Rough figures, taken from calculations and perturbed at random.

The table lists the approximate HSE06 interfacial segregation energy relative to bulk In₀.₅Ga₀.₅As for Sn replacing Al, Ga or In at the interface of In₀.₅Al₀.₅As grown on (001) In₀.₅Ga₀.₅As (1.44×10¹⁴ per cm²) as 0.1 eV.
For a-HfO₂ with a largely disordered RuZr overlayer, with 4.5 interfacial O atoms per nm² (remark: a learned potential made the glass), we find the approximate r2SCAN work of separation with slabs frozen at the interface geometry to be about 3.97 J/m².
In approximate HSE06, the donor ionization energy (1+/0) associated with an oxygen–carbon defect pair (Oᵢ–Cᵢ) in 4H-silicon carbide is about 0.62 eV.
Our approximate HSE06 + SOC estimate of the electron barrier height shift for the phosphorus dopant replacing silicon at film site 2, next to 2 Ti and 4 Si atoms, in sample 8 of an amorphous Ti₀.₅₀Si₀.₅₀ contact to silicon is -0.1 eV.
Approximate r2SCAN work of separation with slabs frozen at the interface geometry for a-HfSiO₄ with a Zr₃Nb overlayer (remark: a learned potential made the glass): about 2.70 J/m².
According to approximate HSE06, the change in the band discontinuities (Si₀.₅Ge₀.₅ minus silicon) for O_i at the Si₀.₅Ge₀.₅/Si(001) heterointerface (1.69×10¹⁴ per cm²) (remark: the alloy is an ordered stand-in) equals 0.1 eV.
[approximate r2SCAN+rVV10 with HSE06 band edges] The valence band offset E_v(NaMgAs) − E_v(RbLaSe₂) for tetragonal NaMgAs (101) deposited on rhombohedral RbLaSe₂ (101̄1) is 1.45 eV.
With the approximate r2SCAN functional, the (0/2−) defect level above the top of the valence band for La on Hf's site next to interstitial H in HfSiO4 (I41/amd) works out to about 4.14 eV.
For a system consisting of the arsenic dopant replacing silicon at site 7 of atomic plane 5 (coordinated by 4 Si) at the interface between silicon and amorphous Ti₀.₅₀Si₀.₅₀, wide sample 1, the approximate HSE06 + SOC energy of segregation from the bulk is about -0.44 eV.
For C on N's site next to a vacancy of N in Si2N2O (Cmc21) (remark: C_N–v_N(+1) can rearrange into a lower defect; C_N–v_N can rearrange into a lower defect), the (2+/1+) defect level above the top of the valence band at the approximate r2SCAN level of theory is -0.67 eV.
According to approximate PBE0, the binding energy (energy cost of separating the pair) for (Sr(Hf)-Sr(Hf))²⁻ from Sr(Hf)²⁻ + Sr(Hf)⁰ for a strontium–strontium defect pair (Sr(Hf)–Sr(Hf)) in ferroelectric orthorhombic hafnium oxide equals about -0.04 eV.
The E_rel of an interstitial in bulk Si vs. the main interface site for the Ge/Si(001) heterojunction with Cl incorporated interstitially at the interface (1.69×10¹⁴ per cm²) (remark: another sort of site lies lower), according to approximate HSE06, is 0.05 eV.
